A fitted model's guesses for possibly hypothetical materials.

## ScCo2Ge2 (I4/mmm, #139)
ML-DFT-r2SCAN results
imaginary part of the interband dielectric function at 0.5 eV: 49

## Sr2GeSbP (P4/mmm, #123)
ML-r²SCAN+rVV10 results
imaginary part of the interband dielectric function at 0.5 eV: 21.2

## Mg4NiIr12Rh7 (P4mm)
ML-DFT-r2SCAN results
imaginary part of the interband dielectric function at 0.5 eV: 169

## Nb13Co3 (P4/nmm, #129)
ML-DFT-r2SCAN results
imaginary part of the interband dielectric function at 0.5 eV: 127

## Ca2Mg4Re3SiGe3B6 (I4/mmm, #139)
ML-DFT-r2SCAN results
imaginary part of the interband dielectric function at 0.5 eV: 22.6

## La2RhPd2 (C2/m, #12)
ML-DFT-r2SCAN results
imaginary part of the interband dielectric function at 0.5 eV: 44.8

## EuTiNbGe2 (I-4m2, #119)
ML-DFT-r2SCAN results
imaginary part of the interband dielectric function at 0.5 eV: 36.5

## YAu2GaGe (P4/nmm, #129)
ML-DFT-r2SCAN results
imaginary part of the interband dielectric function at 0.5 eV: 48

## Sc3OTe (Cmcm, #63)
ML-DFT-r2SCAN results
imaginary part of the interband dielectric function at 0.5 eV: 41.0

## RhZnGa4 (I4/mcm, #140)
ML-DFT-r2SCAN results
imaginary part of the interband dielectric function at 0.5 eV: 96

## TiPdCrCu (I-4m2)
ML-DFT-r2SCAN results
imaginary part of the interband dielectric function at 0.5 eV: 41.6

## Nb3Cu2Ir3 (Pmmm, #47)
ML-DFT-r2SCAN results
imaginary part of the interband dielectric function at 0.5 eV: 75

## LaSb2P (Pm, #6)
ML-DFT-r2SCAN results
imaginary part of the interband dielectric function at 0.5 eV: 27.9

## Sr2Ag6GaSb (R-3m, #166)
ML-DFT-r2SCAN results
imaginary part of the interband dielectric function at 0.5 eV: 51

## LaPdZn2 (Cmcm, #63)
ML-DFT-r2SCAN results
imaginary part of the interband dielectric function at 0.5 eV: 63

## NaPdIn4 (I4/mcm)
ML-DFT-r2SCAN results
imaginary part of the interband dielectric function at 0.5 eV: 93

## NbZr2C2 (C2/c, #15)
ML-DFT-r2SCAN results
imaginary part of the interband dielectric function at 0.5 eV: 39.8

## ZrPdRh2 (F-43m, #216)
ML-DFT-r2SCAN results
imaginary part of the interband dielectric function at 0.5 eV: 61

## ZrAgZn2 (Pmmn)
ML-DFT-r2SCAN results
imaginary part of the interband dielectric function at 0.5 eV: 35.8

## MgSnSe (P21/m, #11)
ML-r²SCAN+rVV10 results
imaginary part of the interband dielectric function at 0.5 eV: 2.84

## ordered Hf0.5Ti0.5Rh2Pd (P4/mmm, #123)
ML-DFT-r2SCAN results
imaginary part of the interband dielectric function at 0.5 eV: 50

## Y7Zn (Fm-3m, #225)
ML-DFT-r2SCAN results
imaginary part of the interband dielectric function at 0.5 eV: 77

## NdMg2Zn2Cu4Pt5 (R3m)
ML-DFT-r2SCAN results
imaginary part of the interband dielectric function at 0.5 eV: 94

## CaMg3BPd2Pt2 (P4/mmm, #123)
ML-DFT-r2SCAN results
imaginary part of the interband dielectric function at 0.5 eV: 62